Formula & Functional & Remark & Work of separation [J/m^2] \\
\hline
orthorhombic barium cerate (101)/cubic barium zirconate (100) & ML-r²SCAN+rVV10 & this method failed a lab check & 2.4 \\
hexagonal BaTiSi$_{3}$O$_{9}$(0001)/monoclinic protactinium oxytribromide (10$\bar{1}$) & ML-r²SCAN+rVV10 & this method failed a lab check & 0.7 \\
Pnnm In4Se3(010) on Fm-3m Co2FeAl(110) & ML-r²SCAN+rVV10 & this method failed a lab check & 1.5 \\
cubic terbium monotelluride (100)/hexagonal gallium(II) sulfide (0001) & ML-r²SCAN+rVV10 & this method failed a lab check & 0.4 \\
Fm-3m TiN(100) on I4/mcm CoSn2(100) & ML-r²SCAN+rVV10 & this method failed a lab check & 1.0 \\
monoclinic molybdenum dioxide (100)/orthorhombic V$_{2}$B$_{3}$(111) & ML-r²SCAN+rVV10 & this method failed a lab check & 2.4 \\
orthorhombic dysprosium chloride (001)/cubic carbon(110), fit 3 & ML-r²SCAN+rVV10 & this method failed a lab check & 0.3 \\
tetragonal tantalum dioxide (100)/trigonal zirconium disulfide (0001) & ML-r²SCAN+rVV10 & this method failed a lab check & 0.4 \\
trigonal aluminum phosphate (0001)/hexagonal gallium nitride (0001)A & ML-r²SCAN+rVV10 & this method failed a lab check & 2.8 \\
cubic yttrium antimonide (100)/orthorhombic strontium pyrotantalate (010) & ML-r²SCAN+rVV10 & this method failed a lab check & 0.7 \\
Pnma SrSnO3(010) on F-43m ZnTe(110) & ML-r²SCAN+rVV10 & this method failed a lab check & 0.7 \\
cubic ZrRu(110)/cubic boron arsenide (110) & ML-r²SCAN+rVV10 & this method failed a lab check & 3.1 \\
trigonal InSiTe$_{3}$(0001)/cubic rubidium hexachlorostannate (110) & ML-r²SCAN+rVV10 & this method failed a lab check & 0.2 \\
hexagonal SrAg$_{5}$(10$\bar{1}$0)/tetragonal tin dioxide (101) & ML-r²SCAN+rVV10 & this method failed a lab check & 2.1 \\
cubic potassium iodide (100)/cubic PdCu$_{3}$(110) & ML-r²SCAN+rVV10 & this method failed a lab check & 0.8 \\
orthorhombic InSbS$_{3}$(001)/tetragonal cadmium silicon arsenide (110) & ML-r²SCAN+rVV10 & this method failed a lab check & 0.3 \\